Machine-learning estimates, not calculations

| Crystal | Symmetry | Case | Method | Remark | Result |
|---|---|---|---|---|---|
| wurtzite ZnO | - | N_O-Te_O pair | estimated HSE06 | shallow levels aren't counted | ε(+3/+2) referenced to the valence band edge 0.33 eV |
| cubic In2O3 | - | N-on-O substitution adjacent to the Ti-on-In substitution | estimated HSE06 | shallow levels aren't counted | (+3/+2) level measured from the valence band maximum 1.17 eV |
| monoclinic HfO2 | - | La atom occupying a Hf site paired with an O atom at an interstitial site | surrogate HSE06 | shallow levels aren't counted | transition level above valence band (-1/-3) 2.69 eV |
| quartz-type GeO2 | - | nearest-neighbor pair of interstitial K and a S atom occupying an O site | ML-HSE06 | - | binding energy of the complex formed via S_O(+1) + K_i(+1) → S_O–K_i(+2) -0.49 eV |
| zircon, ZrSiO4 | - | nearest-neighbor pair of a Zn_Zr substitution and a Ca atom occupying a Zr site | ML-HSE06 | - | binding energy of the complex formed via Ca_Zr(0) + Zn_Zr(+1) → Ca_Zr–Zn_Zr(+1) 0.79 eV |
| 4H-SiC | P63mc | Ta_Si substitutional defect directly beside the C monovacancy | ML-predicted HSE06 | shallow levels aren't counted | energy of the -1/-2 transition above the valence band top 2.93 eV |
| α-quartz SiO2 | - | interstitially diffusing H with charge -1 | ML-HSE06 | - | long-range migration barrier 0.73 eV |
| zinc-blende GaP | - | V_P-C_i complex | ML-estimated HSE06 | - | binding energy in the neutral charge state 2.72 eV |
| rutile SnO2 | - | Ca_Sn-Ga_Sn complex | estimated HSE06 | - | reaction energy gain for Ca_Sn(0) + Ga_Sn(+1) → Ca_Sn–Ga_Sn(+1) 1.22 eV |
| cubic AlAs | - | interstitial Al atom in the first coordination shell of one As atom in place of a host Al atom | ML-HSE06 | shallow levels aren't counted | thermodynamic charge transition level (+3/+1) from the valence band 0.59 eV |
| silicon | - | vacancy-mediated Y_Si (V_Si partner) carrying total charge +3 | ML-HSE06 | - | migration barrier 2.24 eV |
| ZnTe | F-43m | first-neighbour pair formed by the Be interstitial and an interstitial Fe atom | surrogate HSE06 | shallow levels aren't counted | charge transition level (+2/0) below the conduction band minimum 0.9 eV |